Estimates, from a fitted model

Columns: ML-estimated Debye temperature [K]; ML-estimated highest phonon frequency ω_max [cm⁻¹]; ML-estimated volume per atom [Å³]; ML-estimated modulus of compression [GPa]; ML-estimated heat conductivity [W m⁻¹ K⁻¹]
CsV10S16: 360, 434, 17.9, 73, 2.07
LaSi12Sn4 (No. 204): 370, 446, 22, 80, 18.0
PrP5 (No. 11): 330, 494, 21, 51, 3.57
CsFeTe: 130, 264, 36, 16.1, 1.24
Au0.4Ag0.6: 200, 159, 17.0, 132, 276
Ca2Mn3P2O2 (No. 139): 360, 508, 15.2, 77, 3.17
Ga2Sb: 210, 194, 23, 54, 29.3
W5GeO2: 300, 498, 13.6, 284, 11.5
YNi2Ge2: 350, 271, 16.0, 121, 23.2
HfRu3Au2: 300, 220, 15.7, 223, 23.1
SiVS3 (No. 15): 340, 600, 18.7, 48.2, 3.84
Hf3Co: 230, 221, 19.2, 118, 3.22
BaInAs3Cu: 230, 220, 25, 54, 1.30
Yb2CeZn2Bi2Os: 170, 218, 24, 70, 1.35
CuEuSi3: 390, 391, 17.8, 87, 18.3
YV6Ge6: 520, 355, 15.3, 151, 5.1